Estimates from a network trained on simulations for real and hypothetical materials (not simulated directly).

LuIn3O6 (space group P-43m)
functional: ML-hybrid DFT (HSE06)
estimated band gap: 2.96 eV

Sr3GeO5 (space group P4/nmm)
functional: ML-DFT (r2SCAN)
modulus of rigidity: 48.2 GPa

amorphous Zr0.96Sr0.04O1.96
functional: ML-r2SCAN+rVV10
remark: a learned potential made the glass
energy of formation: -3.66 eV/atom

TmNiSb(100) covered by AgBr(100)
functional: ML-r2SCAN+rVV10 with HSE06 band edges
remark: 4f levels left out
hole barrier from AgBr into TmNiSb: -1.78 eV

Tl9GdTe6 (space group I4/m)
functional: ML-hybrid DFT (HSE06)
ε_∞: 15.4

Cs2UO2(P2O7) (space group Pmmn), interstitial Li atom (Li_i)
functional: ML-DD-RSH-CAM
remark: further charges may be stable
(+1/0) defect level above the top of the valence band: 4.93 eV

SrThPd2PbS7 (space group Pnma)
functional: ML-r2SCAN+rVV10
electron band mass: 0.71 m0

LuNi4P2 (space group P42/mnm), Ni_i diffusion, path: the easiest
functional: ML-r2SCAN on a learned potential's paths
migration energy: 0.67 eV

ZrO2 (space group P21/c), V on Zr's site
functional: an ML model of the study of a defect (r2SCAN, against HSE06's band edges)
remark: further charges may be stable
defect formation energy for a midgap Fermi level, minimized over the allowed atomic chemical potentials: 1.00 eV

PbZr0.25Ti0.75O3/LaAl0.5Sc0.5O3 on KTaO3(001)
functional: an ML model of a dielectric-dependent hybrid + SOC
remark: this method failed a lab check
hole barrier from PbZr0.25Ti0.75O3 into LaAl0.5Sc0.5O3: 1.02 eV

Ti5Zn2Pb2O14 (space group R-3)
functional: ML-hybrid DFT (HSE06)
ε_∞: 5.10

AgCu2AlGeS5 (space group Cc), (20-1) surface
functional: ML-DFT (r2SCAN)
IP: 5.36 eV